Rough figures, taken from calculations and perturbed at random

approximate hybrid DFT (HSE06) run on ordered Hf₀.₅Zr₀.₅O₂ (space group Pc), Mg at the Hf position complexed with interstitial H (Mg_Hf–Hᵢ), an ordered alloy (remark: the host may rearrange around Mg_Hf–H_i(+2); a lower state of Mg_Hf–H_i(+2) may be missing; the host may rearrange around Mg_Hf(+1); a lower state of Mg_Hf(+1) may be missing) finished: Eb ((Mg_Hf-Hᵢ)²⁺ from Mg_Hf⁺ + Hᵢ⁺, isolated defects minus complex) = 0.5 eV
approximate hybrid DFT (HSE06) run on InP, O at the P position complexed with Zn at the In position (O_P–Zn_In) finished: Eb (Fermi energy at the conduction band edge, isolated defects minus complex) = 0.43 eV